Compound, Theory, Remark, Result
Nb0.6Si0.4O2.3 on top of InAlAs2, ML-r²SCAN with hybrid band edges, a learned potential made the glass; this method failed a lab check, conduction band offset (Nb0.6Si0.4O2.3 relative to InAlAs2) 0.62 eV
amorphous Al0.8Sm0.2O1.29N0.14 on GaN, ML-r²SCAN with hybrid band edges, a learned potential made the glass; this method failed a lab check; 4f levels left out, conduction band offset (Al0.8Sm0.2O1.29N0.14 relative to GaN) 2.11 eV
B0.8Sn0.2O1.6 on top of GaN, ML-r²SCAN with hybrid band edges, a learned potential made the glass; this method failed a lab check, conduction band offset (B0.8Sn0.2O1.6 relative to GaN) 1.93 eV
amorphous Si0.9Nb0.1O2.05 on GaP, ML-r²SCAN with hybrid band edges, a learned potential made the glass; this method failed a lab check, conduction band offset (Si0.9Nb0.1O2.05 relative to GaP) 2.27 eV
La0.9Mg0.1O1.45 on top of InGaAs2, ML-r²SCAN with hybrid band edges, a learned potential made the glass; this method failed a lab check, conduction band offset (La0.9Mg0.1O1.45 relative to InGaAs2) 2.76 eV
Y0.9Cu0.1O1.45 on top of GaN, ML-r²SCAN with hybrid band edges, a learned potential made the glass; this method failed a lab check, conduction band offset (Y0.9Cu0.1O1.45 relative to GaN) 1.25 eV
Nb0.9Dy0.1O1.75N0.44 on top of ML MoS2, ML-r²SCAN with hybrid band edges, a learned potential made the glass; this method failed a lab check; 4f levels left out, conduction band offset (Nb0.9Dy0.1O1.75N0.44 relative to MoS2) 0.31 eV
Ta0.7Al0.3O2.2 on top of GaN, ML-r²SCAN with hybrid band edges, a learned potential made the glass; this method failed a lab check, conduction band offset (Ta0.7Al0.3O2.2 relative to GaN) 1.61 eV